Estimates for ideal, clean interfaces

cubic TiRu (110) with a TiAl3-type NbGa$_{3}$ (101) overlayer
functional: ML-estimated r2SCAN+rVV10
work per unit area to separate the interface into two free surfaces: 3.85 J/m^2

P-4m2 AlInP2(100) [zincblende (110)] on Cmc21 HfGeTe4(010)
functional: ML-estimated r2SCAN+rVV10
work per unit area to separate the interface into two free surfaces: 0.37 J/m^2

P63/mmc PtSb(10-11) on F-43m SiC(100)
functional: ML-estimated r2SCAN+rVV10
remark: this method failed a lab check: work of separation
work per unit area to separate the interface into two free surfaces: 3.89 J/m^2

hexagonal Ru (10$\bar{1}$1) with a TiSi$_{2}$ (111) (Fddd) overlayer
functional: ML-estimated r2SCAN+rVV10
work per unit area to separate the interface into two free surfaces: 4.77 J/m^2

L12 ThRh$_{3}$ (110) with a D8m W$_{5}$Si$_{3}$ (110) overlayer
functional: ML-estimated r2SCAN+rVV10
work per unit area to separate the interface into two free surfaces: 4.98 J/m^2

P63/mmc Ti2InN(0001) on Pnma Pd3B(010)
functional: ML-estimated r2SCAN+rVV10
work per unit area to separate the interface into two free surfaces: 4.41 J/m^2

rhombohedral NaInS$_{2}$ (10$\bar{1}$4) with a t-HfO$_{2}$ (001) overlayer
functional: ML-estimated r2SCAN+rVV10
work per unit area to separate the interface into two free surfaces: 0.43 J/m^2

Im-3m V(100) on I-43d Y2C3(100)
functional: ML-estimated r2SCAN+rVV10
work per unit area to separate the interface into two free surfaces: 3.3 J/m^2

trigonal Ti$_{3}$O (0001) with a hexagonal LaCu$_{2}$ (0001) overlayer
functional: ML-estimated r2SCAN+rVV10
work per unit area to separate the interface into two free surfaces: 3.61 J/m^2

cubic FeS$_{2}$ (100) with an orthorhombic Sb$_{2}$S$_{3}$ (101) overlayer
functional: ML-estimated r2SCAN+rVV10
work per unit area to separate the interface into two free surfaces: 0.49 J/m^2

Ba (110)/anti-anatase-type Mo$_{2}$N (001)
functional: ML-estimated r2SCAN+rVV10
remark: this method has passed no lab check, and failed one on pairs that react
reversible work per unit area to separate the interface into two free surfaces: 1.63 J/m^2

trigonal Sm$_{2}$O$_{2}$Se (01$\bar{1}$1) with a hexagonal PbI$_{2}$ (0001) [4H polytype] overlayer
functional: ML-estimated r2SCAN+rVV10
work per unit area to separate the interface into two free surfaces: 0.16 J/m^2